Estimated by a model fitted to DFT

{"compound": "Fd-3m Ge(110) on F-43m CdTe(110)", "method": "ML-r²SCAN+rVV10", "ideal work of separation [J/m²]": 0.87}
{"compound": "hexagonal Hf₂S(0001) covered by hexagonal V₂AlC(101̄0)", "method": "ML-r²SCAN+rVV10", "ideal work of separation [J/m²]": 2.91}
{"compound": "Fm-3m NdSb(100) on Pm-3m SrMg(110)", "method": "ML-r²SCAN+rVV10", "ideal work of separation [J/m²]": 0.92}
{"compound": "fcc Ac(111) covered by hexagonal TaB₂(0001)", "method": "ML-r²SCAN+rVV10", "ideal work of separation [J/m²]": 3.31}
{"compound": "tetragonal CdAs₂(100) covered by hexagonal MnSb(101̄1)", "method": "ML-r²SCAN+rVV10", "remark": "this method failed a lab check: work of separation", "ideal work of separation [J/m²]": 1.18}
{"compound": "tetragonal Sr₃Ti₂O₇(001) covered by rhombohedral Bi(0001)", "method": "ML-r²SCAN+rVV10", "remark": "this method failed a lab check: work of separation", "ideal work of separation [J/m²]": 0.37}
{"compound": "orthorhombic PtGe₂(110) covered by δ-Ni₂Si(101)", "method": "ML-r²SCAN+rVV10", "ideal work of separation [J/m²]": 2.54}
{"compound": "Ir(001) coating on zinc blende-type SiC(110)", "method": "ML-r²SCAN+rVV10", "remark": "this method failed its lab check", "ideal work of separation [J/m²]": 4.43}
{"compound": "cubic Ar(111) covered by cubic BP(100)", "method": "ML-r²SCAN+rVV10", "ideal work of separation [J/m²]": 0.11}
{"compound": "Cmcm HfSi2(010) on Fdd2 PtF4(010)", "method": "ML-r²SCAN+rVV10", "remark": "this method failed a lab check: work of separation", "ideal work of separation [J/m²]": 5.28}
{"compound": "Fd-3m HfMo2(100) on Fm-3m YSe(100)", "method": "ML-r²SCAN+rVV10", "ideal work of separation [J/m²]": 2.07}
{"compound": "kagome CoSn(202̄1) covered by fluorite-type NiSi₂(110)", "method": "ML-r²SCAN+rVV10", "ideal work of separation [J/m²]": 2.23}